Estimates from a network trained on simulations for real and hypothetical materials (not calculations).

Crystal	Symmetry	Case	Theory	Remark	Result
monoclinic Sc₃YSe₆	P2₁/m, No. 11	substitutional O on the Sc site (O(Sc))	ML-r2SCAN with HSE06 band edges	further charges may be stable	acceptor level (0/−) above Ev 0.25 eV
tetragonal ZnYAs₂	P4/nmm, No. 129	-	ML-r2SCAN	-	formation enthalpy -0.90 eV/atom